| Compound | Theory | Remark | Electron barrier [eV] |
|---|---|---|---|
| Rh on N-terminated diamond(110) | ML-r2SCAN with HSE06 band edges | this method failed a lab check | 2.59 |
| AlGaAs2(001)/Zr5Pb3 interface | ML-r2SCAN with HSE06 band edges | this method failed a lab check | 0.75 |
| Mg2Y on Si(111) | ML-r2SCAN with HSE06 band edges | this method failed a lab check | 0.27 |
| GaN(000-1)/Rh3Se8 interface | ML-r2SCAN with HSE06 band edges | this method failed a lab check | 2.48 |
| PtZn on Si(001), with segregated Te | ML-r2SCAN with HSE06 band edges | this method failed a lab check | 0.41 |
| c-BN(001)/ZrBi interface | ML-r2SCAN with HSE06 band edges | this method failed a lab check | 3.05 |
| InAlAs2(110)/Ti2Cu3 interface | ML-r2SCAN with HSE06 band edges | this method failed a lab check | 0.36 |
| SiGe(001)/Cr3Ga interface | ML-r2SCAN with HSE06 band edges | this method failed a lab check | 0.65 |
| c-BN(110)/Ni2B interface | ML-r2SCAN with HSE06 band edges | this method failed a lab check | 2.80 |
| 6H-SiC(0001)/ScPd2Ga interface | ML-r2SCAN with HSE06 band edges | this method failed a lab check | 1.24 |
| O-terminated diamond(111)/YRh2 interface | ML-r2SCAN with HSE06 band edges | this method failed a lab check | 4.41 |
| ZrNi2Ga on CdSe(0001) | ML-r2SCAN with HSE06 band edges | this method failed a lab check | -0.56 |
| GaAs(001)/NiAs2 interface | ML-r2SCAN with HSE06 band edges | this method failed a lab check | 0.84 |
| WP2 on AlN(000-1) | ML-r2SCAN with HSE06 band edges | this method failed a lab check | 2.38 |
| NiSi2 on Ge(001) | ML-r2SCAN with HSE06 band edges | this method failed a lab check | 0.57 |
| β-Ga2O3(-201)/MoAl5 interface | ML-r2SCAN with HSE06 band edges | this method failed a lab check | -0.39 |
| CdS(000-1)/Y3Au2 interface | ML-r2SCAN with HSE06 band edges | this method failed a lab check | 0.00 |
| AlGaN2(10-10)/ScIr interface | ML-r2SCAN with HSE06 band edges | this method failed a lab check | 1.49 |
| O-terminated diamond(001)/Ni3Ge interface | ML-r2SCAN with HSE06 band edges | this method failed a lab check | 3.16 |
| ZrH on 4H-SiC(0001) | ML-r2SCAN with HSE06 band edges | this method failed a lab check | 0.94 |
| c-BN(110)/TaSn2 interface | ML-r2SCAN with HSE06 band edges | this method failed a lab check | 2.67 |
| SrGe on 4H-SiC(0001) | ML-r2SCAN with HSE06 band edges | this method failed a lab check | 0.73 |
| PdCu on AlGaN2(000-1) | ML-r2SCAN with HSE06 band edges | this method failed a lab check | 2.78 |
| Ge(110)/LaC2 interface | ML-r2SCAN with HSE06 band edges | this method failed a lab check | 0.52 |
| Ge(001)/GdSi interface | ML-r2SCAN with HSE06 band edges | this method failed a lab check; 4f levels left out | 0.34 |
| BeTe(001)/Ti3Ir interface | ML-r2SCAN with HSE06 band edges | this method failed a lab check | 1.82 |
| ReO3 on O-terminated diamond(001) | ML-r2SCAN with HSE06 band edges | this method failed a lab check | 3.05 |
| SiGe(001)/Pt3Ga interface | ML-r2SCAN with HSE06 band edges | this method failed a lab check | 0.84 |
| c-BN(001)/RhGe interface | ML-r2SCAN with HSE06 band edges | this method failed a lab check | 3.47 |
| SiGe(001)/Ti2AlC interface | ML-r2SCAN with HSE06 band edges | this method failed a lab check | 0.51 |
| ZnSe(001)/NbAu2 interface | ML-r2SCAN with HSE06 band edges | this method failed a lab check | 1.21 |
| ScSi on O-terminated diamond(110) | ML-r2SCAN with HSE06 band edges | this method failed a lab check | 2.85 |